Predictions of a model fitted to DFT

crystal  symmetry  theory  formation energy [eV/atom]
KRbAcSn2HF10  C2/c  ML-DFT (r2SCAN)  -3.04